Machine-learning estimates, not calculations

Crystal, Method, Remark, Result
Ce(001) on WSi2(110) (molybdenum disilicide structure), estimated r2SCAN+rVV10, "this method has passed no lab check, and failed one on pairs that react", work of separation (WoS) 3.1 J m-2
GaSb (100)/CdZnTe2 (112) [zincblende (110)] junction, estimated r2SCAN+rVV10, -, work of interfacial separation 0.5 J m-2
Cu2MgSiS4 (110)/ZnSiN2 (100) junction, estimated r2SCAN+rVV10, -, work of interfacial separation 0.8 J m-2
Pb (100)/cubic HfO2 (110) junction, estimated r2SCAN+rVV10, this method failed a lab check: work of separation, work of interfacial separation 0.6 J m-2
Pb (100)/LaSF (101) junction, estimated r2SCAN+rVV10, this method failed a lab check: work of separation, work of interfacial separation 0.5 J m-2
ThIr5 (0001)/Ta2Si (112) junction, estimated r2SCAN+rVV10, -, work of interfacial separation 6.6 J m-2
Co2MnGe (100)/SrMg (100) junction, estimated r2SCAN+rVV10, -, work of interfacial separation 3.2 J m-2
HfW2 (110)/Mo3Te4 (10-11) junction, estimated r2SCAN+rVV10, -, work of interfacial separation 2.5 J m-2
Be (0001)/Sr (10-10) junction, estimated r2SCAN+rVV10, -, work of interfacial separation 1.9 J m-2
CuInTe2 (001)/AlSb (100) junction, estimated r2SCAN+rVV10, -, work of interfacial separation 1.9 J m-2
IrF3 (01-12)/AlPO4 (10-10) junction, estimated r2SCAN+rVV10, -, work of interfacial separation 1.6 J m-2
MgH2 (110)/RuSb2 (010) junction, estimated r2SCAN+rVV10, -, work of interfacial separation 0.7 J m-2
AlB2 (0001)/Pt (110) junction, estimated r2SCAN+rVV10, -, work of interfacial separation 5.9 J m-2
P-3m1 CaMg2Bi2(0001) on R-3m Ba2NF(0001), estimated r2SCAN+rVV10, -, work of interfacial separation 0.9 J m-2
HfMo2 (111)/Tm (10-10) junction, estimated r2SCAN+rVV10, -, work of interfacial separation 3.7 J m-2
Pnnm PtGe2(010) on Pnma CaH2(011), estimated r2SCAN+rVV10, this method failed a lab check: work of separation, work of interfacial separation 1.3 J m-2
I4/mcm Pt3Ge(211) on P63/mmc Ti3Al(10-10), estimated r2SCAN+rVV10, -, work of interfacial separation 5.2 J m-2
Fd-3m LuRh2(110) on R-3 Mo3Te4(10-11), estimated r2SCAN+rVV10, -, work of interfacial separation 2.1 J m-2
Pb2O3 (100)/BiGaO3 (001) junction, estimated r2SCAN+rVV10, -, work of interfacial separation 0.7 J m-2
Pm-3m YAg(111) on R-3m PdCoO2(01-12), estimated r2SCAN+rVV10, -, work of interfacial separation 3 J m-2
P63/mmc MoS2(0001) on P42/mnm TiO2(101), estimated r2SCAN+rVV10, -, work of interfacial separation 0.3 J m-2
Pnma Sb2Se3(100) on P4/nmm BiOI(001), estimated r2SCAN+rVV10, -, work of interfacial separation 0.2 J m-2
I4/mcm Mo5Ge3(100) on P42/mnm TaO2(100), estimated r2SCAN+rVV10, -, work of interfacial separation 1.4 J m-2
HoHg (110)/tetragonal GeO2 (100) junction, estimated r2SCAN+rVV10, this method failed a lab check: work of separation, work of interfacial separation 2.9 J m-2